Crystal; Functional; Remark; Formation energy E_f [eV/atom]
a-Nb-Si-Ti-O (cation ratio Nb:Si:Ti = 75:13:12); ML-r2SCAN+rVV10; a learned potential made the glass; -2.90
amorphous Si81N19 at 2.266 g/cm³; ML-r2SCAN+rVV10; a learned potential made the glass; -0.08
amorphous Fe35B36Co29; ML-r2SCAN meta-GGA; a learned potential made the glass; -0.04
a-Te-B-Hf-O (cation ratio Te:B:Hf = 52:34:14); ML-r2SCAN+rVV10; a learned potential made the glass; -1.88
iron-zirconium-molybdenum-boron metallic glass (62 at.% Fe, 10 at.% Zr, 3 at.% Mo and 25 at.% B); ML-r2SCAN meta-GGA; a learned potential made the glass; -0.04
a-Zr-La-Ta-Ge-O (cation ratio Zr:La:Ta:Ge = 49:18:18:15); ML-r2SCAN+rVV10; a learned potential made the glass; -3.30
a-Zr-Al-O (cation ratio Zr:Al = 72:28); ML-r2SCAN+rVV10; a learned potential made the glass; -3.55
a-Te-Nb-Si-O (cation ratio Te:Nb:Si = 73:14:13); ML-r2SCAN+rVV10; a learned potential made the glass; -1.59
a-In-Ga-Al-Zn-O (cation ratio In:Ga:Al:Zn = 57:29:10:4); ML-r2SCAN+rVV10; a learned potential made the glass; -1.98
iron-cobalt-tantalum metallic glass (63 at.% Fe, 24 at.% Co and 13 at.% Ta); ML-r2SCAN meta-GGA; a learned potential made the glass; 0.09
amorphous W54C21H14N11 at 2.528 g/cm³; ML-r2SCAN+rVV10; a learned potential made the glass; 0.32
a-La-B-Si-O (cation ratio La:B:Si = 64:30:6); ML-r2SCAN+rVV10; a learned potential made the glass; -3.44
amorphous C64Si11H18N7 at 2.402 g/cm³; ML-r2SCAN+rVV10; a learned potential made the glass; 0.22
a-(Ti₀.₅₇Hf₀.₄₃)O₂; ML-r2SCAN+rVV10; a learned potential made the glass; -3.49
a-Si-Zn-Al-La-O (cation ratio Si:Zn:Al:La = 34:29:22:15); ML-r2SCAN+rVV10; a learned potential made the glass; -2.86
a-Ga-Si-La-O (cation ratio Ga:Si:La = 75:16:9); ML-r2SCAN+rVV10; a learned potential made the glass; -2.35
niobium-zirconium-phosphorus metallic glass (41 at.% Nb, 39 at.% Zr and 20 at.% P); ML-r2SCAN meta-GGA; a learned potential made the glass; -0.46
amorphous Fe37Zr54Mo9; ML-r2SCAN meta-GGA; a learned potential made the glass; 0.12
a-Nb-Zr-Y-Sc-O (cation ratio Nb:Zr:Y:Sc = 45:26:17:12); ML-r2SCAN+rVV10; a learned potential made the glass; -3.34
a-(Sn₀.₇Ge₀.₁₇Zr₀.₁₃)O₂; ML-r2SCAN+rVV10; a learned potential made the glass; -1.96
a-Hf-Ba-Si-O (cation ratio Hf:Ba:Si = 70:21:9); ML-r2SCAN+rVV10; a learned potential made the glass; -3.60
cobalt-zirconium-yttrium metallic glass (77 at.% Co, 17 at.% Zr and 6 at.% Y); ML-r2SCAN meta-GGA; a learned potential made the glass; -0.02
a-Si₀.₇₇₈C₀.₂₂₂:H (10 at.% H, mass density 2.471 g cm⁻³); ML-r2SCAN+rVV10; a learned potential made the glass; 0.22
a-B₁₅.₃Si₁₃.₇Al₁₁.₃O₄₄.₁N₁₅.₅; ML-r2SCAN+rVV10; a learned potential made the glass; -2.33
a-In-Hf-Zr-O (cation ratio In:Hf:Zr = 73:22:5); ML-r2SCAN+rVV10; a learned potential made the glass; -2.36
a-Al-Ca-O (cation ratio Al:Ca = 61:39); ML-r2SCAN+rVV10; a learned potential made the glass; -3.28
amorphous Cu51Hf46Ti3 oxide; ML-r2SCAN+rVV10; a learned potential made the glass; -2.71
a-Zr-Nb-Hf-O (cation ratio Zr:Nb:Hf = 74:19:7); ML-r2SCAN+rVV10; a learned potential made the glass; -3.50
amorphous B60Nb40 oxide; ML-r2SCAN+rVV10; a learned potential made the glass; -2.64
a-Si₃₂.₆Y₄.₉O₄₂.₅N₂₀; ML-r2SCAN+rVV10; a learned potential made the glass; -2.39
amorphous silver-zirconium-potassium-sulfur (34 at.% Ag, 30 at.% Zr, 8 at.% K and 28 at.% S); ML-r2SCAN+rVV10; a learned potential made the glass; -0.65
a-Te-Ti-Pb-O (cation ratio Te:Ti:Pb = 51:34:15); ML-r2SCAN+rVV10; a learned potential made the glass; -1.90